Output of a DFT surrogate (not simulated directly)

Q: What does ML-DFT-r2SCAN give for Mg4AuZn (I422)?
A: The Drude plasma energy ħΩ_p is 6.59 eV.

Q: What does ML-DFT-r2SCAN give for Zr4PN2 (Cmcm)?
A: The Drude plasma energy ħΩ_p is 2.89 eV.

Q: What does ML-DFT-r2SCAN give for Hf2VAl2 (P4/mbm)?
A: The Drude plasma energy ħΩ_p is 1.73 eV.

Q: What does ML-DFT-r2SCAN give for Zr2Pt2Si (C2/c)?
A: The Drude plasma energy ħΩ_p is 2.85 eV.

Task: estimate the ML-r2SCAN+rVV10 result for K3La12In10Bi7N3 (P2/m).
Answer: Drude plasma energy ħΩ_p 1.73 eV

Q: What does ML-DFT-r2SCAN give for Ti2ZrPd (P4/mmm)?
A: The Drude plasma energy ħΩ_p is 3.63 eV.

Q: What does ML-DFT-r2SCAN give for TiNb2Cu4 (I4/mmm)?
A: The Drude plasma energy ħΩ_p is 3.88 eV.

Q: What does ML-r2SCAN+rVV10, from the Fermi surface give for Ca2SnGe2 (P4/mbm)?
A: The ⟨ω_p⟩ is 4.14 eV.

Q: What does ML-DFT-r2SCAN give for AuRhSnS3 (Cmcm)?
A: The Drude plasma energy ħΩ_p is 1.56 eV.

Q: What does ML-DFT-r2SCAN give for YMg5Rh (Cmcm)?
A: The Drude plasma energy ħΩ_p is 4.04 eV.

Q: What does ML-r2SCAN, from the Fermi surface give for HfIr3 (P63/mmc)?
A: The ⟨ω_p⟩ is 4.83 eV.

Q: What does ML-DFT-r2SCAN give for RhCu3Si (Imma)?
A: The Drude plasma energy ħΩ_p is 4.85 eV.

Task: estimate the ML-DFT-r2SCAN result for Sc4Al6CuAu7 (P2/m).
Answer: Drude plasma energy ħΩ_p 3.91 eV

Task: estimate the ML-DFT-r2SCAN result for ZrCuCoAl (F-43m).
Answer: Drude plasma energy ħΩ_p 2.87 eV

Q: What does ML-DFT-r2SCAN give for Zr2IrPt (Amm2)?
A: The Drude plasma energy ħΩ_p is 4.33 eV.

Task: estimate the ML-DFT-r2SCAN result for In2Rh3Sn2 (R3m).
Answer: Drude plasma energy ħΩ_p 4.40 eV

Q: What does ML-DFT-r2SCAN give for CaAgSn (Imm2)?
A: The Drude plasma energy ħΩ_p is 3.05 eV.

Task: estimate the ML-DFT-r2SCAN result for ScMn3Pd2 (Pmm2).
Answer: Drude plasma energy ħΩ_p 2.77 eV

Q: What does ML-DFT-r2SCAN give for Ti7Mn3In5 (P4/mmm)?
A: The Drude plasma energy ħΩ_p is 2.47 eV.

Task: estimate the ML-DFT-r2SCAN result for Fe15ZnCo4 (P4/mmm).
Answer: Drude plasma energy ħΩ_p 5.39 eV

Q: What does ML-r2SCAN, from the Fermi surface give for TiZrN2 (Amm2)?
A: The ⟨ω_p⟩ is 3.17 eV.

Task: estimate the ML-DFT-r2SCAN result for Ti6VBi2 (P-62m).
Answer: Drude plasma energy ħΩ_p 1.38 eV

Task: estimate the ML-DFT-r2SCAN result for U2Ni3Ge2B6 (P-6m2).
Answer: Drude plasma energy ħΩ_p 1.94 eV

Q: What does ML-DFT-r2SCAN give for Sr2Mg3GaSn4 (P-4m2)?
A: The Drude plasma energy ħΩ_p is 4.63 eV.